Rough figures, taken from calculations and perturbed at random.

Modelling Mn_i migration in diamond-cubic Si (Fd-3m, q=+1, unpaired electrons: 4) with approximate HSE06, one finds that the migration barrier (in all three dimensions) is 0.82 eV.
With the approximate HSE06 functional, the transition level above valence band (0/-1) for a F interstitial defect paired with a Cl substitutional on C in 4H-SiC works out to about 2.99 eV.
When DyCl3(001) on top of OsSb2(010) is treated with approximate r²SCAN+rVV10, the work of separation is about 0.33 J/m².
When the In0.5Al0.5P/In0.5Ga0.5P(001) heterojunction with an interfacial Cu interstitial (sheet concentration of 1.55×10¹⁴ atoms/cm²) is treated with approximate HSE06, the energy relative to the main interface site (as an interstitial, in the interior of In0.5Ga0.5P) is 0.06 eV.
If you need the transition level above valence band (0/-1) for a C interstitial defect paired with As on a lattice site in c-Si, approximate HSE06 gives 0.9 eV.
